Machine-learning estimates, not calculations

1. tetragonal Hf2Si(001) with a tetragonal TaMoN(001) overlayer: surrogate r2SCAN+rVV10 work of separation per unit area 2.88 J/m2
2. hexagonal Zr(10-10) with a tetragonal WB(001) overlayer: surrogate r2SCAN+rVV10 work of separation per unit area 4.76 J/m2
3. hexagonal perovskite Ba5Nb4O15(0001) with a Cu3Au-type HfIr3(111) overlayer: surrogate r2SCAN+rVV10 (remark: this method failed a lab check: work of separation) work of separation per unit area 1.44 J/m2
4. Fm-3m PbF2(111) on I4/mmm Ba4As2O(001): surrogate r2SCAN+rVV10 work of separation per unit area 0.64 J/m2
5. rhombohedral CuAlO2(01-12) with a cubic AlAs(100) overlayer: surrogate r2SCAN+rVV10 work of separation per unit area 1.12 J/m2
6. Pd(111)/zinc blende-structured SiC(110): surrogate r2SCAN+rVV10 (remark: this method failed its lab check) interface separation energy 3.8 J/m2
7. orthorhombic ScGe2(001) with a hexagonal Mg(10-11) overlayer: surrogate r2SCAN+rVV10 work of separation per unit area 1.93 J/m2
8. orthorhombic SiSe2(010) with a tetragonal Sr2TiO4(001) overlayer: surrogate r2SCAN+rVV10 work of separation per unit area 0.26 J/m2
9. Pm-3n W(110) on Pm-3m CoGa(110): surrogate r2SCAN+rVV10 work of separation per unit area 4.38 J/m2
10. cubic Yb(100) with an orthorhombic PdGe(011) overlayer: surrogate r2SCAN+rVV10 work of separation per unit area 2.6 J/m2
11. α-Tl(0001) with a NaCl-type GdSb(100) overlayer: surrogate r2SCAN+rVV10 work of separation per unit area 0.88 J/m2
12. P-6m2 MoP(0001) on P63/mmc Tl(10-11): surrogate r2SCAN+rVV10 work of separation per unit area 2.45 J/m2